Estimated by a model fitted to DFT

compound & symmetry & system & theory & result \\
\hline
GaN & - & Cl substitutional on N adjacent to antisite N on the Ga sublattice (Cl$_{\mathrm{N}}$–N$_{\mathrm{Ga}}$) & estimated HSE06 & E$_{bind}$ (positive = bound) for neutral pair from neutral constituents 3.65 eV \\
monoclinic HfO$_2$ & P2$_1$/c, #14 & interstitial Fe (Fe$_{\mathrm{i}}$) diffusion, +4 charge state & surrogate HSE06 & migration barrier 2.99 eV \\